Machine-learning estimates, not calculations

Q: What does surrogate HSE06 give for the Ag_Si–Ag_Si center in Si (silicon)?
A: The binding energy (positive if they attract) (between neutral defects) is 1.71 eV.